Predictions of a model fitted to DFT (not simulated directly)

We ran ML-r²SCAN on a ScPd3 contact on GaN(10-10) and found that its specific interfacial energy is 0.85 J/m².
When tetragonal TiAl3(112)/rock-salt LuN(100) is calculated with ML-r2SCAN+rVV10 (remark: this method failed a lab check), the separation work is 1.56 J/m².
When B28Co40Fe23Ta9 metallic glass is calculated with ML-r²SCAN (remark: a learned potential made the glass), the formation energy is -0.05 eV per atom.
We ran ML-r²SCAN on a (100) slab of As4 Ca3 Ge2 in P2_1/c and found that its ionisation energy is 3.95 eV.
We ran ML-r²SCAN on a-Hf0.91Mg0.07Sr0.02OxNy (N/(N+O) = 0.18) (remark: a learned potential made the glass) and found that its static dielectric constant ε0 is 20.8.
When InP/InP0.5625As0.4375, pseudomorphic on GaSb(001) is calculated with ML-HSE06 + SOC (remark: this method failed a lab check), the VBO (first layer relative to the second layer) is -0.11 eV.
We ran ML-r2SCAN+rVV10 on a-As37Se7Te56 (remark: a learned potential made the glass) and found that its density is 5.34 g/cm3.
When Rh4 Ru4 Sr1 in I4/m is calculated with ML-r²SCAN, the predicted electronic band gap is 0.00 eV.
When TiBr2 in bilayer form is calculated with ML-r2SCAN+rVV10 (remark: this method failed a lab check), the interfacial work of separation is 0.201 J/m².
We ran ML-r2SCAN with HSE06 band edges on oxygen on the nitrogen site (O(N)) in Hf2 N2 S1 in P-3m1 (at the chemical potential limit most favorable to the defect) (remark: further charges may be stable) and found that its defect formation energy at mid-gap is -0.82 eV.
We ran ML-r²SCAN on a (0001) slab of calcium ruthenium trioxide in R-3 and found that its ionisation energy is 2.25 eV.
We ran an ML model of the study of a defect (r2SCAN, against HSE06's band edges) on nitrogen on the oxygen site (N(O)) in lanthanum niobate in P2/c (remark: further charges may be stable) and found that its defect formation energy E_f (EF at midgap, most favorable chemical potentials) is 1.67 eV.
We ran ML-r2SCAN+rVV10 with HSE06 band edges on a hexagonal NbN(10-12) contact to defect chalcopyrite ZnAl2Te4(100) (remark: this method failed a lab check) and found that its n-type SBH is 1.47 eV.
We ran ML-r²SCAN on Bi8 Zn1 in P-31m and found that its incompressibility is 37.2 GPa.
We ran ML-r2SCAN+D3 on amorphous Sb24Se49Te27 (remark: a learned potential made the glass) and found that its formation energy is -0.05 eV per atom.
When a-Sr0.63Ta0.37O1.555 is calculated with an ML model of a learned potential, the density is 5.48 g/cm3.
We ran ML-r2SCAN+rVV10 on Au2 Ga3 Mg1 Te2 in Ama2 and found that its ΔHf is -0.32 eV per atom.
We ran ML-r²SCAN on InTiO3F in C2/m and found that its mean κ_lat at 300 K with no phonon–isotope scattering (r2SCAN phonon BTE) is 5.3 W m-1 K-1.
We ran ML-r2SCAN+rVV10 on Bi4 Na8 Ni1 S2 Se4 in Amm2 and found that its incompressibility is 33.6 GPa.
We ran ML-HSE on sulfur on the fluorine site (S(F)) in aluminium fluoride in Cmcm (remark: further charges may be stable) and found that its (+1/0) level relative to the valence band maximum is 3.65 eV.
When the (0001) surface of Th2Al17 in R-3m is calculated with ML-r²SCAN, the surface energy γ is 0.91 J/m².
When a-Mg0.52Ta0.3Si0.18O1.63 is calculated with ML-r2SCAN+rVV10 (remark: a learned potential made the glass), the formation energy is -3.03 eV per atom.
When Pd1 Ru1 Sc2 in Pmma is calculated with ML-r²SCAN, the predicted electronic band gap is 0.00 eV.
When amorphous Si85La15 oxynitride with 17% N is calculated with ML-r²SCAN (remark: a learned potential made the glass), the formation energy is -2.66 eV per atom.
When ErGa3 on 4H-SiC(0001) is calculated with ML-r²SCAN, the specific interfacial energy is 1.44 J/m².
We ran an ML model of a dielectric-dependent hybrid + SOC on β-In0.5Al0.5GaO3/β-Ga1.25Al0.75O3, pseudomorphic on β-Al0.75Ga1.25O3(010) (remark: this method failed a lab check) and found that its CBO (second layer relative to the first layer) is 1.01 eV.
We ran ML-r2SCAN+rVV10 with HSE06 band edges on an orthorhombic Y4C5(010) contact to marcasite-type OsSb2(010) (remark: this method failed a lab check) and found that its n-type SBH is 0.06 eV.
We ran ML-r2SCAN+rVV10 on Ac3 Al2 S8 Sc1 Se4 Sr3 in I-4 and found that its elastic shear modulus is 28.9 GPa.
When a-In0.5W0.25Ga0.19Sn0.06O1.905 is calculated with ML-r2SCAN+rVV10 (remark: a learned potential made the glass), the E-modulus is 86 GPa.
When a Sr5Ge3 contact on c-BN(001) is calculated with ML-r2SCAN with HSE06 band edges (remark: this method failed a lab check), the n-type SBH is 3.28 eV.
When niobium tetrabromide in C2/m is calculated with ML-r2SCAN and r2SCAN+rVV10, the optical dielectric constant is 5.28.
When Bi1 Cr1 Hf1 O6 in P4_1 is calculated with ML-r2SCAN+U+rVV10, the predicted electronic band gap is 1.07 eV.